Surrogate-model predictions (not simulated directly):

Within ML-r2SCAN+rVV10, Rh₂PtSb [P2₁/m] is found to have an imaginary part of the interband dielectric function at 1.25 eV of 36.4. Ti₄NbIr₅ [P4/mmm] was studied in ML-r2SCAN, where its imaginary part of the interband dielectric function at 1.25 eV equals 16.3. Within ML-r2SCAN, CaCu₄Ge₃ [P4/mmm] is found to have an imaginary part of the interband dielectric function at 1.25 eV of 17.0. Within ML-r2SCAN, SnTi₅Fe₆ [Cmmm] is found to have an imaginary part of the interband dielectric function at 1.25 eV of 26.4. Within ML-r2SCAN+rVV10, SrZr₂Ge₆Bi₁₇ [P4/mmm] is found to have an imaginary part of the interband dielectric function at 1.25 eV of 52.0. LaCoZn₂ [C2/c] was studied in ML-r2SCAN, where its imaginary part of the interband dielectric function at 1.25 eV equals 30.0. Within ML-r2SCAN+rVV10, LiNb₈Te₄Pd₇Se₂₄ [P2/m] is found to have an imaginary part of the interband dielectric function at 1.25 eV of 10.0. Pd₃Cu₃B [Fd-3m] was studied in ML-r2SCAN, where its imaginary part of the interband dielectric function at 1.25 eV equals 34.7. ErNb₂Ge [Cmcm] was studied in ML-r2SCAN, where its imaginary part of the interband dielectric function at 1.25 eV equals 29.7. Ta₄CuFe₃ [P4/mmm] was studied in ML-r2SCAN, where its imaginary part of the interband dielectric function at 1.25 eV equals 32.6. ZrOsH₃ [Cmcm] was studied in ML-r2SCAN+rVV10, where its imaginary part of the interband dielectric function at 1.25 eV equals 15.4. LaCuSi₃ [P2/m] was studied in ML-r2SCAN, where its imaginary part of the interband dielectric function at 1.25 eV equals 30.0. Pt₅Cu₂Sr [Pbam] was studied in ML-r2SCAN, where its imaginary part of the interband dielectric function at 1.25 eV equals 38.8. Within ML-r2SCAN, Sr₅Sc₃₅In₈Ir₃₂ [P-3m1] is found to have an imaginary part of the interband dielectric function at 1.25 eV of 31.8. Within ML-r2SCAN, Ba₂Au₃Al₄Pb [P-4m2] is found to have an imaginary part of the interband dielectric function at 1.25 eV of 24.3. Within ML-r2SCAN, Al₄Cu₅In [P4/mmm] is found to have an imaginary part of the interband dielectric function at 1.25 eV of 42.9. MgZn2In2Ag [P-43m] was studied in ML-r2SCAN, where its imaginary part of the interband dielectric function at 1.25 eV equals 37.5. La₆Sn₂InSe₃ [C2/m] was studied in ML-r2SCAN+rVV10, where its imaginary part of the interband dielectric function at 1.25 eV equals 15.1. V2NiSi [P4mm] was studied in ML-r2SCAN, where its imaginary part of the interband dielectric function at 1.25 eV equals 35.9. Within ML-r2SCAN, Sc₄TiN₂O [P-6m2] is found to have an imaginary part of the interband dielectric function at 1.25 eV of 18.0. Within ML-r2SCAN, Ba₂MgGe₃Ir₁₈Pd₉ [P4/mmm] is found to have an imaginary part of the interband dielectric function at 1.25 eV of 43.8. Within ML-r2SCAN+rVV10, AgTe₂S₄ [P-1] is found to have an imaginary part of the interband dielectric function at 1.25 eV of 8.7. Al₂PdRu₂Pt₃ [P4/mmm] was studied in ML-r2SCAN, where its imaginary part of the interband dielectric function at 1.25 eV equals 44.0. Within ML-r2SCAN, Ti₄Pd₃Ni [R-3m] is found to have an imaginary part of the interband dielectric function at 1.25 eV of 22.4. Sr₈Zn₃Bi₄Pd₂₄Pb [Pmmm] was studied in ML-r2SCAN, where its imaginary part of the interband dielectric function at 1.25 eV equals 26.8. Within ML-r2SCAN, Ca₄Cu₁₂As₅P₅ [Cmcm] is found to have an imaginary part of the interband dielectric function at 1.25 eV of 11.4. Within ML-r2SCAN, Ca5MgZn4 [P4/mmm] is found to have an imaginary part of the interband dielectric function at 1.25 eV of 5.54. KEuO2 [R-3m] was studied in ML-r2SCAN+rVV10, where its imaginary part of the interband dielectric function at 1.25 eV equals 0.80. Y₃RhPd₂ [Cmmm] was studied in ML-r2SCAN, where its imaginary part of the interband dielectric function at 1.25 eV equals 14.0. Within ML-r2SCAN, CaCr2Si2 [I4/mmm] is found to have an imaginary part of the interband dielectric function at 1.25 eV of 13.1. VNi₄Al [C2/m] was studied in ML-r2SCAN, where its imaginary part of the interband dielectric function at 1.25 eV equals 33.0. Within ML-r2SCAN, Sr₉Ca₆Ge₁₅Pt₄₀ [Cmce] is found to have an imaginary part of the interband dielectric function at 1.25 eV of 29.3.